ML-r2SCAN shifted to the HSE06 gap gives tetragonal MoTiGa$_{2}$O$_{8}$ (I$\bar{4}$) an index of refraction at 589 nm for light polarized perpendicular to the c-axis of 2.43.